Properties predicted by machine learning for known or invented materials

Q: What does ML-r2SCAN with HSE06 band edges give for a Nb_Zr center in polar orthorhombic O2Zr (under the most favorable growth conditions for the defect) (remark: further charges may be stable)?
A: The formation energy with Fermi level in mid gap is 0.10 eV.

Task: estimate the ML-r2SCAN with HSE06 band edges result for a Te_As center in AsBe3Ca2O9Sb [P1] (remark: further charges may be stable).
Answer: transition level above valence band (+1/0) 3.01 eV

Task: estimate the ML-DFT-r2SCAN result for the (11-20) surface plane of Au5Pd [P6/mmm].
Answer: surface energy 1.04 J/m2

Task: estimate the ML-r2SCAN+rVV10 result for bilayer CuAlP2Se6 (remark: this method failed a lab check).
Answer: work of separation 0.270 J/m²

Q: What does ML-DFT-r2SCAN give for the (331) surface plane of CuGaRh2 [Fm-3m]?
A: The surface energy is 2.13 J/m2.

Q: What does ML-DFT-HSE06 give for NaLiPbCl4 [Imma]?
A: The estimated band gap is 4.59 eV.

Q: What does ML-r2SCAN+D3 give for a-Ga–Ge–Se–S (13 at.% Ga, 45 at.% Ge, 14 at.% Se and 28 at.% S) (remark: a learned potential made the glass)?
A: The formation energy is -0.20 eV/atom.

Task: estimate the ML-DFT-r2SCAN result for the interchange of one Fe atom and one Ni atom in B3FeNi6 [P63mc] (charge: 0).
Answer: energy to exchange two nearby atoms 0.14 eV

Q: What does ML-DFT-HSE06 give for a P_S center in Ca2Co5S15Ti5Tl3 [P-1] (remark: further charges may be stable)?
A: The transition level above valence band (0/-1) is 0.33 eV.

Q: What does ML-DFT-r2SCAN give for Ga5Sc4Y [P4/mmm]?
A: The bulk modulus is 80 GPa.

Task: estimate the ML-r2SCAN with HSE06 band edges result for interstitial Se in Mg3N2 [Ia-3] (in the growth that favours it most) (remark: further charges may be stable).
Answer: formation energy with Fermi level in mid gap 5.08 eV

Q: What does ML-DFT-r2SCAN give for BaPdZn4 [Immm]?
A: The plasma frequency is 4.44 eV.

Task: estimate the ML-DFT-r2SCAN result for AgAu3InPd5 [R3m].
Answer: shear modulus 39.9 GPa

Q: What does an ML model of the study of a defect (r2SCAN, against HSE06's band edges) give for a Na_i center in Ba2CaO3 [P-3m1] (remark: further charges may be stable)?
A: The defect's formation energy in mid-gap, under the growth that favours it is 0.26 eV.

Task: estimate the ML-r2SCAN with HSE06's shift result for amorphous Zr56Bi27Ti17 oxide (remark: a learned potential made the glass; this method failed a lab check).
Answer: estimated Tauc gap 3.90 eV

Q: What does ML-DFT-r2SCAN give for Al3Au35Mg14 [R-3]?
A: The resistivity at 300 K is 14.9 μΩ cm.

Q: What does ML-HSE06 + spin-orbit coupling give for In0.375Al0.625As/In0.375Al0.0625Ga0.5625P, strained to GaAs (001) (remark: this method failed a lab check)?
A: The electron barrier from the first layer into the second is 0.03 eV.

Task: estimate the ML-r2SCAN+D3 result for a-Ge–As–S (30 at.% Ge, 12 at.% As and 58 at.% S) (remark: a learned potential made the glass).
Answer: formation energy -0.21 eV/atom

Task: estimate the ML model of a dielectric-dependent hybrid + spin-orbit coupling result for CaSnO3/SrHf0.25Sn0.75O3, strained to BaSn0.5Ti0.5O3 (001) (remark: this method failed a lab check).
Answer: electron barrier from the first layer into the second 0.79 eV

Task: estimate the ML-r2SCAN+rVV10 result for Cl8H2PaRb [Pna21].
Answer: electron effective mass 48 m_e

Q: What does ML-DFT-HSE06 give for the (001) surface of Li4CaAcMg2Ge2N7 [P-1] (from the bulk band edges)?
A: The ionization potential is 3.54 eV.

Q: What does ML-r2SCAN+rVV10 give for a-B-W-Al-O-N (cation ratio B:W:Al = 56:34:10, N/(N+O) = 0.3) (remark: a learned potential made the glass)?
A: The density is 4.60 g/cm³.

Q: What does ML-DFT-r2SCAN give for Fe–Hf–P metallic glass (60 at.% Fe, 21 at.% Hf and 19 at.% P) (remark: a learned potential made the glass)?
A: The formation energy is -0.29 eV/atom.

Task: estimate the ML-GW (G0W0 from r2SCAN) result for P2S8Sr3 [P-3m1].
Answer: estimated band gap 3.67 eV

Q: What does ML-DFT-r2SCAN give for Al15Ga6Ge2As2P18 [P-6m2] (remark: without LO-TO splitting)?
A: The highest zone-center phonon is 462 cm-1.

Task: estimate the ML-r2SCAN+rVV10 with HSE06 band edges result for a Si_Se center in HgSe3Zn2 [Cc] (remark: further charges may be stable).
Answer: transition level above valence band (0/-1) 0.77 eV

Q: What does an ML model of the study of a defect (r2SCAN+rVV10, against HSE06's band edges) give for interstitial Cu in SnGeTe2 [Pm] (remark: further charges may be stable)?
A: The defect's formation energy in mid-gap, under the growth that favours it is 1.23 eV.

Q: What does ML-r2SCAN+rVV10 give for Al2CsHf2N10Y5 [P-3m1]?
A: The shear modulus is 93 GPa.

Q: What does ML-r2SCAN with hybrid band edges give for the a-Si0.9Ho0.1O1.95/4H-SiC interface (remark: a learned potential made the glass; this method failed a lab check; 4f levels left out)?
A: The electron barrier is 2.66 eV.

Q: What does ML-DFT-HSE06 give for the (001) surface plane of BaF2O7Ti2Y2 [P-1] (from the bulk band edges)?
A: The ionization potential is 6.38 eV.

Q: What does ML-DFT-HSE06 give for N on S's site in KBi2CuS4 [Cmc21] (remark: further charges may be stable)?
A: The transition level above valence band (0/-1) is 0.25 eV.

Task: estimate the ML-DFT-r2SCAN result for amorphous Si45K30Ba25 oxide (remark: a learned potential made the glass).
Answer: static dielectric constant 8.9